formula  space group  functional  result
Co1 Ge6 Pd1 Y4  R3̄m  ML-r2SCAN, quasi-harmonic to first order  mean linear thermal expansion coefficient at 300 K from r2SCAN 12 ppm/K
Hf3TaIr8Ru24  I4/mmm  ML-r²SCAN  predicted electronic band gap 0.0 eV
(100) N2 O1 V8 surface  C2/m  ML-r²SCAN  electron work function 4.2 eV
Au1 Hf1 Pd1  C2/m  ML-r²SCAN  plasma frequency 4.3 eV